Sc<sub>5</sub>CS<sub>5</sub> in C2/m, monoclinic | ML-r2SCAN meta-GGA | shear modulus 69 GPa
Mo2O18Te3U in R3m, #160 | ML-DFT (PBEsol) | bulk modulus 79 GPa